Estimated by a model fitted to DFT

formula	functional	remark	work of separation [J/m²]
R-3c AlF3(11-20) on R-3m RbTbSe2(10-11)	estimated r2SCAN+rVV10	-	0.6
wurtz-stannite AgCd2GaS4 (010) with a CrB-type TaB (010) overlayer	estimated r2SCAN+rVV10	this method failed a lab check: work of separation	2.5
P6/mmm HfB2(0001) on Fd-3m ZrMo2(111)	estimated r2SCAN+rVV10	-	7.5
I-43d Sc4C3(110) on Fm-3m K2SnCl6(110)	estimated r2SCAN+rVV10	-	1.9
c-BN (110) with a rhombohedral AlF3 (01-12) overlayer	estimated r2SCAN+rVV10	-	0.6
fcc Ni (110) with a tetragonal SrGa4 (112) overlayer	estimated r2SCAN+rVV10	-	3.2
tetragonal TiAl (101) with a B2 YAg (100) overlayer	estimated r2SCAN+rVV10	-	2.7
rhombohedral Pd20Te7 (11-20) with a monoclinic TiO (001) overlayer	estimated r2SCAN+rVV10	-	2.4